Predictions of a model fitted to DFT

CaMg2P2O8 (space group P-3, trigonal) by ML-r²SCAN (remark: without LO-TO splitting) => maximum zone-center phonon frequency (no LO-TO splitting) 1195 cm^-1
single-layer ZrNCl on a PdBi2 electrode by ML-r²SCAN+rVV10 with HSE06 band edges (remark: this method failed a lab check) => electron Schottky barrier 0.14 eV
Fm-3m Xe(110) on Cmc21 Mg2PN3(100) by ML-r²SCAN+rVV10 (remark: this method failed a lab check) => work of separation 0.16 J m⁻²
Rb24TaHg8P7O40 (space group C2/c) by ML-r²SCANh => ε∞ 2.70